Estimates, from a fitted model

# ML-estimated lattice component of the thermal conductivity [W/m·K]; ML-estimated incompressibility [gigapascals]
Cs2Se2: 0.55 13.7
rhombohedral Sb2SnO4 [No. 166]: 2.44 47.6
ErCuSb2: 2.45 75
Na3Y3Tl2Te7: 0.89 29.1
Ca0.768Eu0.192Ru4Sb11.94: 1.66 99
monoclinic Er4Co2Al0.049In0.931Ge4 [No. 12]: 2.73 102
Mg3SnTe5: 1.33 28.0
Ag6LaSb3 [P21/m]: 0.53 70